A fitted model's guesses for materials that may not exist (not simulated directly):

ML-DFT-r2SCAN run on YCu₄RePd₃W₉ (#71) finished: speed of sound (transverse waves) = 2.55 km s⁻¹